Machine-learning estimates, not calculations

ML-HSE06 predicts that the Cl_O-Fe_Zn pair in wurtzite ZnO has an energy lowering upon pairing, Cl_O(+1) + Fe_Zn(0) → Cl_O–Fe_Zn(+1) of 0.09 eV. ML-HSE06 predicts that a complex of scandium on the silicon site and tantalum substituting for silicon in silicon has a complex binding energy with E_F at the valence band's top of 0.65 eV. ML-HSE06 predicts that a complex of As in place of one Al atom and substitutional Be on the Al sublattice in alpha-Al2O3 in R-3c has a complex binding energy, As_Al(0) + Be_Al(-1) → As_Al–Be_Al(-1) of 0.24 eV. surrogate HSE06 gives a complex of Sn substituting for Zn and a single C interstitial at nearest-neighbour separation in zinc-blende ZnTe a binding energy (positive if they attract) (Fermi level at mid-gap) of 1.11 eV. ML-predicted HSE06 gives the nearest-neighbour pair of the Be_i defect and the Cl interstitial in diamond a binding energy (positive if they attract) (Be_i(+1) + Cl_i(0) → Be_i–Cl_i(+1)) of 1.95 eV. surrogate HSE06 gives the 1NN complex of F at an interstitial site with the K_Si substitutional defect in α-quartz SiO2 a binding energy, neutral complex from neutral partners of 2.99 eV. ML-HSE06 predicts that the Na_In substitutional defect next to the C_In substitutional defect in bixbyite In2O3 in Ia-3 has a binding energy (attraction positive) for C_In(+1) + Na_In(-2) → C_In–Na_In(-1) of 1.47 eV. estimated HSE06 gives substitutional Al on the In site and one Cd atom in place of a host Ga atom on neighbouring sites in crystalline InGaZnO4, with Ga and Zn ordered in rows a complex binding energy, Al_In(0) + Cd_Ga(+1) → Al_In–Cd_Ga(+1) of 0.33 eV. estimated HSE06 gives S at a site normally held by Si paired with an interstitial Li atom at nearest-neighbour distance in 3C-SiC a binding energy for E_F pinned at the conduction band's bottom of 0.68 eV. estimated HSE06 gives Cl on P's site next to N on P's site in cubic GaP a binding energy (positive if they attract) (between neutral defects) of 0.36 eV. ML-predicted HSE06 gives the first-neighbour pair formed by Re occupying one B site and substitutional B on the N site in h-BN in P63/mmc a binding energy (positive if they attract) (between neutral defects) of 4.15 eV. surrogate HSE06 gives a nearest-neighbor pair of interstitial H and K replacing a Zr atom in baddeleyite (ZrO2) a binding energy (positive if they attract) (K_Zr(+1) + H_i(+1) → K_Zr–H_i(+2)) of 0.28 eV. ML-estimated HSE06 gives Au on Ge's site next to P on Ge's site in Ge-I a binding energy of the neutral pair of 1.23 eV. surrogate HSE06 gives a complex of Ga replacing a Sn atom and Ni on the Sn site in rutile SnO2 a binding energy of the -1 complex of 0.25 eV. ML-HSE06 gives hafnium at an yttrium site next to nickel at an yttrium site in C-type Y2O3 a charge-conserving binding energy for Hf_Y(+1) + Ni_Y(-3) → Hf_Y–Ni_Y(-2) of 0.97 eV. ML-HSE06 predicts that the Al_Ga substitutional defect and the Cl-on-N substitution on neighbouring sites in wurtzite GaN in P63mc has a binding energy (positive if they attract) (Fermi level at the conduction band's bottom) of 0.15 eV. ML-predicted HSE06 gives the nearest-neighbour configuration of the Na_Hf substitutional defect and substitutional N on the O site in monoclinic HfO2 a binding energy with pair and constituents neutral of 3.97 eV. surrogate HSE06 predicts that a vacancy on the N sublattice with one Co atom in an interstitial position as its nearest neighbour in wurtzite AlN in P63mc has a binding energy (positive if they attract) (between neutral defects) of 2.62 eV. ML-HSE06 gives the Re_Mo-O_i pair in bulk 2H-MoS2 an association energy for Re_Mo(+1) + O_i(0) → Re_Mo–O_i(+1) of 0.06 eV. ML-HSE06 gives the nearest-neighbour pair of Zr occupying one Sc site and substitutional As on the Sc site in bixbyite Sc2O3 a E_B (neutral) of 0.98 eV. ML-predicted HSE06 predicts that the nearest-neighbour pair of substitutional Ca on the Ga site and a single C interstitial in β-Ga2O3 in C2/m has a binding energy (positive if they attract) (Ca_Ga(-1) + C_i(+2) → Ca_Ga–C_i(+1)) of 1.09 eV. estimated HSE06 gives Cu on Ge's site next to Ti on Ge's site in α-quartz GeO2 in P3121 a binding energy in the neutral charge state of 0.58 eV. estimated HSE06 predicts that a nearest-neighbor pair of substitutional niobium on the titanium sublattice and a Hf_Ti substitution in anatase TiO2 in I41/amd has a binding energy when E_F lies at the host's own trapped hole's level of -0.05 eV. ML-HSE06 gives C on Hf's site next to Si on Zr's site in HfZrO4 in Pc (an ordered alloy) an energy lowering upon pairing, C_Hf(-4) + Si_Zr(-2) → C_Hf–Si_Zr(-6) of 0.18 eV.